Calculated results with some random noise added

bixbyite indium oxide, interstitial Fe diffusion, q=+3, unpaired electrons: 5 | approximate DFT-r2SCAN | migration barrier (in all three dimensions) 0.62 eV
baddeleyite-type hafnium oxide, substitutional Sn on the Hf site next to substitutional In on the Hf site | approximate DFT-HSE06 (remark: the host may rearrange around In_Hf–Sn_Hf(+1)) | transition level above valence band (+1/0) 0.2 eV
alpha-Al2O3 (R-3c), Hf on Al's site next to La on Al's site | approximate DFT-HSE06 | transition level above valence band (+2/+1) 0 eV
diamond cubic Si (Fd-3m), Bi on Si's site next to a vacancy of Si | approximate DFT-HSE06 | binding energy (positive if they attract) (Bi_Si(+1) + v_Si(0) → Bi_Si–v_Si(+1)) 1.45 eV
wurtzite beryllium oxide, substitutional B on the Be site next to substitutional B on the Be site | approximate DFT-HSE06 | transition level above valence band (0/-1) 7.41 eV
m-zirconia, substitutional Si on the Zr site next to substitutional Nb on the Zr site | approximate DFT-HSE06 | transition level above valence band (0/-1) 4.9 eV
4H-silicon carbide (P6_3mc), Si vacancy defect next to substitutional Ti on the Si site | approximate DFT-HSE06 (remark: Ti_Si–v_Si(0) can rearrange into a lower defect; Ti_Si–v_Si can rearrange into a lower defect; v_Si can rearrange into a lower defect) | binding energy (positive if they attract) (between neutral defects) -0.53 eV
ordered Hf0.5Zr0.5O2 (Pc), substitutional Y on the Zr site next to substitutional Ta on the Hf site, ordered alloy | approximate DFT-HSE06 (remark: some electrons of Ta_Hf–Y_Zr(-3) may be the host's own; some electrons of Ta_Hf–Y_Zr(-4) may be the host's own) | transition level above valence band (-3/-4) 5.47 eV
rock-salt titanium carbide, diffusion of the Zn_Ti-v_Ti complex | approximate DFT-r2SCAN (remark: The search reached its limit of time before it had tried every likely hop, so a lower path is likelier than usual; The C atoms round a vacancy of Ti can bond to each other in many ways, of which a search meets only some) | migration barrier (in all three dimensions) 5.43 eV
alpha-quartz silica, Cu interstitial next to substitutional Ga on the Si site | approximate DFT-HSE06 | transition level above valence band (+1/0) 2.95 eV
zinc-blende gallium phosphide (F-43m), substitutional Zn on the Ga site next to substitutional Mg on the Ga site | approximate DFT-HSE06 | binding energy (positive if they attract) (between neutral defects) -0.19 eV
beta-Ga2O3 (C2/m), Al on Ga's site next to S on O's site | approximate DFT-HSE06 (remark: Al_Ga–S_O(+6) can rearrange into a lower defect; Al_Ga–S_O(+6) may not be converged; the host may rearrange around Al_Ga–S_O(+6); S_O(+4) may not be converged; the host may rearrange around S_O(+4)) | binding energy (positive if they attract) (Fermi level at the host's own trapped hole's level) 0.42 eV